Rough figures, taken from calculations and perturbed at random

Q: What does approximate HSE06 give for substitutional arsenic on the silicon sublattice next to a missing carbon atom in 4H-SiC?
A: The pair binding energy (As_Si(+1) + v_C(-1) → As_Si–v_C(0)) is 2.32 eV.

Q: What does approximate r2SCAN give for S_O with a neighbouring V_O in charge state +2 in θ-Al2O3?
A: The diffusion barrier (along [0 1 0]) is 2.29 eV.

Task: estimate the approximate HSE06 result for hafnium in place of one aluminum atom next to a vacant lanthanum site in rhombohedral LaAlO3 (remark: the host may rearrange around Hf_Al–v_La(+2); a lower state of Hf_Al–v_La(+2) may be missing; the host may rearrange around Hf_Al–v_La(0)).
Answer: transition level above valence band (+2/0) 0.56 eV

Q: What does approximate r2SCAN give for As_i, q = +1 in WSe2 (bulk 2H, unpaired electrons: 2) (remark: r2SCAN's barrier changed by -0.17 eV from the smaller supercell to the larger, so it may not be converged in the cell's size)?
A: The kinetic barrier to long-range diffusion (within the (0 0 1) plane) is 0.38 eV.

Task: estimate the approximate HSE06 result for F substituting for O with a single C atom replacing O as its nearest neighbour in monoclinic HfO2.
Answer: E(+4/+2) − E_VBM 2.54 eV

Task: estimate the approximate HSE06 result for N at an O site beside Li at a Mg site in rock-salt MgO.
Answer: neutral complex dissociation energy 1.34 eV

Q: What does approximate HSE06 give for the B_Si-H_i complex in β-Si3N4?
A: The transition level above valence band (0/-2) is 4.1 eV.

Q: What does approximate r2SCAN give for diffusing Hf interstitials [+4] in SiO2 (space group P3221) (α-quartz) (remark: r2SCAN's barrier changed by +0.37 eV from the smaller supercell to the larger, so it may not be converged in the cell's size)?
A: The migration enthalpy (along [0 0 1]) is 1.14 eV.

Q: What does approximate HSE06 give for Te on As's site next to a vacancy of In in CuAu-I ordered InGaAs2 (space group P-4m2) (an ordered alloy)?
A: The -1/-2 thermodynamic level (from VBM) is 0.47 eV.

Q: What does approximate HSE06 give for substitutional Y on the Zr site adjacent to a single Y atom replacing Zr in ZrSiO4 (space group I41/amd)?
A: The transition level above valence band (-1/-2) is 0.99 eV.

Q: What does approximate HSE06 give for a B_Be substitution in wurtzite BeO (remark: B_Be(-4) can rearrange into a lower defect; B_Be(-4) may not be converged)?
A: The -3/-4 transition level relative to the CBM (downward) is 0.57 eV.

Task: estimate the approximate HSE06 result for a vacant In site paired with a single Zr atom replacing In at nearest-neighbour distance in bixbyite In2O3 (remark: Zr_In–v_In(+2) can rearrange into a lower defect; the host may rearrange around Zr_In–v_In(+2); the host may rearrange around v_In(+1)).
Answer: energy released by the reaction Zr_In(+1) + v_In(+1) → Zr_In–v_In(+2) 0.41 eV